At the ML-DFT-r2SCAN level, La4MgIn (P4/mmm) shows a Drude plasma energy ħΩ_p of 2.94 eV. According to ML-DFT-r2SCAN, Mg3Pd4Al7 (C2/m) has a Drude plasma energy ħΩ_p of 4.92 eV. At the ML-DFT-r2SCAN level, orthorhombic Au2 In6 Pd1 (#71) shows a Drude plasma energy ħΩ_p of 7.27 eV. According to ML-r2SCAN+rVV10, orthorhombic La5 Sr1 Te8 (#53) has a Drude plasma energy ħΩ_p of 1.48 eV. According to ML-DFT-r2SCAN, Y2Ti4Zn3N3 (C2/c) has a Drude plasma energy ħΩ_p of 2.22 eV. At the ML-DFT-r2SCAN level, tetragonal Al1 C1 Ga1 Y2 (#123) shows a Drude plasma energy ħΩ_p of 2.83 eV. According to ML-r2SCAN+rVV10, from the Fermi surface, tetragonal Co1 Rh1 Ta4 (#124) has a mean intraband plasma frequency of 3.03 eV. According to ML-DFT-r2SCAN, tetragonal Au1 Cu2 Ti3 (#99) has a Drude plasma energy ħΩ_p of 3.10 eV. At the ML-DFT-r2SCAN level, tetragonal C1 N1 Ni1 Y1 (#129) shows a Drude plasma energy ħΩ_p of 3.66 eV. According to ML-r2SCAN+rVV10, orthorhombic As1 Ba2 Cu1 P1 (#36) has a Drude plasma energy ħΩ_p of 2.10 eV. At the ML-DFT-r2SCAN level, TiMo (Pm-3m) shows a Drude plasma energy ħΩ_p of 8.11 eV. At the ML-DFT-r2SCAN level, Sr3Mg3Zn6Ag2 (Fmmm) shows a Drude plasma energy ħΩ_p of 4.48 eV. According to ML-DFT-r2SCAN, Rh5In6 (Immm) has a Drude plasma energy ħΩ_p of 4.09 eV. At the ML-DFT-r2SCAN level, rhombohedral B1 Mg1 Sc1 (#166) shows a Drude plasma energy ħΩ_p of 4.26 eV. At the ML-DFT-r2SCAN level, monoclinic Ir6 K1 O16 Rb3 (#10) shows a r2SCAN plasma frequency of 1.36 eV. At the ML-DFT-r2SCAN level, tetragonal In2 Mg2 Ni1 (#141) shows a Drude plasma energy ħΩ_p of 6.03 eV. At the ML-DFT-r2SCAN level, orthorhombic Cu5 Pt6 Si1 (#71) shows a Drude plasma energy ħΩ_p of 5.80 eV. At the ML-DFT-r2SCAN level, monoclinic Au1 La3 Zn1 (#12) shows a Drude plasma energy ħΩ_p of 2.42 eV. According to ML-DFT-r2SCAN, tetragonal Al1 Y5 Zn4 (#123) has a Drude plasma energy ħΩ_p of 3.48 eV. At the ML-DFT-r2SCAN level, tetragonal Ag2 Ca1 Ga4 Mg1 Rh4 (#107) shows a Drude plasma energy ħΩ_p of 3.99 eV. At the ML-DFT-r2SCAN level, orthorhombic Ga9 Nd11 Pd4 (#65) shows a Drude plasma energy ħΩ_p of 2.45 eV. According to ML-DFT-r2SCAN, cubic Ga6 Pt20 Sc5 Ti4 Zn5 (#215) has a r2SCAN plasma frequency of 3.10 eV. At the ML-r2SCAN, from the Fermi surface level, Mg2AlSi (Amm2) shows a mean intraband plasma frequency of 5.20 eV. According to ML-DFT-r2SCAN, cubic Al3 Mn3 V2 (#216) has a Drude plasma energy ħΩ_p of 2.81 eV. At the ML-DFT-r2SCAN level, Cr15Si4Ru5 (C2/m) shows a Drude plasma energy ħΩ_p of 1.69 eV. According to ML-DFT-r2SCAN, monoclinic La4 O19 Os6 (#14) has a Drude plasma energy ħΩ_p of 0.69 eV. At the ML-DFT-r2SCAN level, orthorhombic Fe3 Ga3 Mg9 Mn1 (#63) shows a Drude plasma energy ħΩ_p of 2.76 eV. According to ML-DFT-r2SCAN, hexagonal In2 Pd9 V1 (#185) has a Drude plasma energy ħΩ_p of 2.70 eV. At the ML-r2SCAN, from the Fermi surface level, trigonal Ho2 Se3 Sr1 (#164) shows a mean intraband plasma frequency of 3.84 eV. At the ML-DFT-r2SCAN level, BaZnAg16Sn3Au3 (P-3m1) shows a Drude plasma energy ħΩ_p of 4.79 eV. At the ML-DFT-r2SCAN level, orthorhombic Cu1 Pd6 Sb1 (#69) shows a Drude plasma energy ħΩ_p of 4.25 eV. At the ML-DFT-r2SCAN level, tetragonal Co1 In8 Y2 (#123) shows a Drude plasma energy ħΩ_p of 4.26 eV.